Calculated results with some random noise added

zinc blende ZnTe, diffusion of interstitial Pd, q=0 by approximate hybrid DFT (HSE06) → migration barrier (in all three dimensions) 0.09 eV
3C-SiC, diffusion of interstitial Fe, q=0, unpaired electrons: 2 by approximate DFT (r2SCAN) → migration barrier (in all three dimensions) 2.63 eV